Estimates from a network trained on simulations for possibly hypothetical materials (not simulated directly).

When Ag3BrCl2 (Pbcm) is calculated with ML-r2SCAN, the estimated electronic band gap is 1.48 eV.